At the ML-r2SCAN level, silver magnesium gallium telluride (AgMg2GaTe4) (space group No. 121) (T/K = 300) shows a Γ_4ph as a percentage of Γ_total for heat-carrying phonons of 24.1.